Surrogate-model predictions

ML-hybrid DFT (HSE06) predicts that the iron-carbon pair (Feᵢ–C_O) in baddeleyite-type hafnium dioxide (remark: shallow levels aren't counted) has an acceptor ionization energy (0/-) of 3.57 eV.